Machine-learning estimates, not calculations

cubic Nb3Au(110)/orthorhombic GdAlO3(001) interface by surrogate r2SCAN+rVV10 (remark: this method failed a lab check: work of separation) → work of separation 2.44 J/m²